Machine-learning estimates for possibly hypothetical materials (not calculations)

1. Al2NiO5 (Cmcm): ML-r²SCAN+U, with HSE06's ε∞ static εr 11.2